Estimated by a model fitted to DFT

formula  symmetry  system  theory  result
2H-WS2  P63/mmc  Re on W's site next to Zn on W's site  ML-estimated HSE06  pairing energy for Re_W[0] + Zn_W[-3] -> (Re_W–Zn_W)[-3] (energy cost of separating the pair) 0.77 eV
monoclinic ZrO₂  -  interstitial sodium diffusion, charge state +1  ML-r2SCAN  migration barrier 2.4 eV
Ga2O3  C2/m  Se migration by the vacancy mechanism, β-phase, on O's site, paired with a vacancy of O, charge 0  ML-predicted r2SCAN  migration barrier 3.61 eV
baddeleyite-type HfO₂  -  (As_O + Ta_Hf) complex  estimated HSE06  pairing energy for neutral pair from neutral constituents (energy cost of separating the pair) 2.91 eV